Estimates for ideal, clean interfaces

Within ML-predicted r2SCAN+rVV10, a Cu2ZnGeS4(110)/MoO3(100) junction is found to have a work of separation of 0.2 J/m².

a Cu(100)/Ti2InN(0001) junction was studied in ML-predicted r2SCAN+rVV10, where its work of separation equals 4.1 J/m².

Within ML-predicted r2SCAN+rVV10, a PtCoO2(11-20)/CoGa(110) junction is found to have a work of separation of 2.5 J/m².

Within ML-predicted r2SCAN+rVV10, a Ta2Ni(110)/MgTiO3(0001) junction (remark: this method failed a lab check: work of separation) is found to have a work of separation of 2.9 J/m².

Within ML-predicted r2SCAN+rVV10, a Re(0001)/V3Sb(100) junction is found to have a work of separation of 4.3 J/m².

Within ML-predicted r2SCAN+rVV10, a SrHg(110)/GdScO3(100) junction (remark: this method failed a lab check: work of separation) is found to have a work of separation of 1.2 J/m².

Within ML-predicted r2SCAN+rVV10, an YZn(100)/SrCaSn(100) junction (remark: this method failed a lab check: work of separation) is found to have a work of separation of 1.3 J/m².

P63/mmc Tl(10-11) on P-3m1 PtS2(0001) was studied in ML-predicted r2SCAN+rVV10 (remark: this method failed a lab check: work of separation), where its work of separation equals 0.6 J/m².

Within ML-predicted r2SCAN+rVV10, a Pd3B(110)/WSi2(001) junction is found to have a work of separation of 3.8 J/m².

a HfSi2(021)/LaMg(110) junction was studied in ML-predicted r2SCAN+rVV10, where its work of separation equals 2.5 J/m².

a LaYO3(100)/BaPbO3(121) junction was studied in ML-predicted r2SCAN+rVV10, where its work of separation equals 2 J/m².

Within ML-predicted r2SCAN+rVV10, a TiB(101)/cubic ZnS(100) junction (remark: this method failed a lab check: work of separation) is found to have a work of separation of 2.9 J/m².

Within ML-predicted r2SCAN+rVV10, Pm-3m Fe4N(111) on Pm-3m ThTe(111) is found to have a work of separation of 3 J/m².

a NbP(001)/Si(111) junction was studied in ML-predicted r2SCAN+rVV10 (remark: this method failed a lab check: work of separation), where its work of separation equals 3.8 J/m².

a cubic C(111)/RbErO2(0001) junction was studied in ML-predicted r2SCAN+rVV10, where its work of separation equals 0.5 J/m².

an YPt3(100)/SrHg(111) junction was studied in ML-predicted r2SCAN+rVV10, where its work of separation equals 2.8 J/m².

Within ML-predicted r2SCAN+rVV10, a Ti2AlN(0001)/MgGeO3(110) junction (remark: this method failed a lab check: work of separation) is found to have a work of separation of 3.2 J/m².

Within ML-predicted r2SCAN+rVV10, C2/m NbAs2(001) on P-4m2 Ga2AsP(112) [zincblende (110)] (remark: this method failed a lab check: work of separation) is found to have a work of separation of 1.8 J/m².

Within ML-predicted r2SCAN+rVV10, P4/mmm FePt(101) on I4/mmm Na2HgO2(110) (remark: this method failed a lab check: work of separation) is found to have a work of separation of 1.5 J/m².

Within ML-predicted r2SCAN+rVV10, a Hf2S(0001)/ZrTe2(0001) junction is found to have a work of separation of 1.9 J/m².

a LaZn(110)/CoB(210) junction was studied in ML-predicted r2SCAN+rVV10, where its work of separation equals 3.2 J/m².

Within ML-predicted r2SCAN+rVV10, a HfN(100)/ZnF2(100) junction (remark: this method failed a lab check: work of separation) is found to have a work of separation of 2.5 J/m².

Within ML-predicted r2SCAN+rVV10, AlN(11−20) covered by Cu(001) (remark: this method failed its lab check) is found to have a work of separation of 1.9 J/m².

Within ML-predicted r2SCAN+rVV10, an Ir(110)/TiSi(001) junction is found to have a work of separation of 4.7 J/m².